A fitted model's guesses (not calculations):

Within ML-DFT-r2SCAN, NiGe on CdS(10-10) is found to have an interface energy of 1.17 J/m².
Si on Hf's site in CaHfSiO5 [C2/c] (in the growth that favours it most) was studied in ML-r²SCAN with HSE06 band edges (remark: further charges may be stable), where its formation energy with Fermi level in mid gap equals 1.72 eV.
Within ML-DFT-HSE06, tetragonal Y21Al3Si2Ru2O48 [P-4] is found to have a predicted band gap of 1.69 eV.
Within ML-DFT-r2SCAN, Na2Cu2S3 [C2/m] is found to have a bulk modulus of 42.8 GPa.